ML estimates for possibly hypothetical materials (not first-principles results):

[ML-r2SCAN+U shifted to the HSE06 gap] Bi2ZnFeO6 (space group R3): ordinary refractive index at 589 nm = 2.5